Estimated by a model fitted to DFT

crystal, functional, ideal work of separation (W_sep) [J/m²]
rhombohedral NaHF2(01-12) with an orthorhombic PdSe2(001) overlayer, ML-predicted r2SCAN+rVV10, 0.18
orthorhombic LaRh(010) with a cubic ScS(100) overlayer, ML-predicted r2SCAN+rVV10, 0.83